ML estimates for known or invented materials:

| crystal | symmetry | theory | remark | result |
|---|---|---|---|---|
| NZr2Cu3 | P-3m1, No. 164 | ML-r2SCAN meta-GGA | - | ωp 2.95 eV |
| interface of AlP0.125As0.875 with Ge0.875Si0.125 (substrate: GaAs(001)) | - | ML-HSE06 with spin–orbit coupling | this method failed a lab check | ΔEc (second layer relative to the first layer) 0.09 eV |